Formula	Space group	Functional	Remark	Result
Ir1 O5 Sr3 (011)	Immm, No. 71	ML-r2SCAN	-	specific surface energy 1.04 J/m2
NiB32As32	P-43m	ML-r2SCAN	-	G 129 GPa
M′-fergusonite-structured YTaO₄(010)–Rh(001) interface	-	ML-r²SCAN+rVV10	this method failed a lab check	reversible work per unit area to separate the interface into two free surfaces 1.10 J/m2
TlBiS₂(101̄4) (R3̄m)/CaB₂O₄(101) (Pbcn)	-	ML-r²SCAN+rVV10	this method failed a lab check	work per unit area to separate the interface into two free surfaces 0.52 J/m2
B9 Fe1 Li1 Si1 Zr21 (101̄1)	P3̄, No. 147	ML-r2SCAN	-	vacuum work function 3.41 eV
V₂₀H₅C₉N₆	R3̄m, No. 166	ML-r2SCAN	-	Drude plasma frequency 2.94 eV
La1 O32 V8 Y7	I4̄, No. 82	ML-r2SCAN	-	optical dielectric constant calculated with r2SCAN 4.47
non-crystalline As₁₂Si₁₅Te₇₃	-	ML-r²SCAN with HSE06's shift	a learned potential made the glass; this method failed a lab check	predicted Tauc bandgap Eg 0.79 eV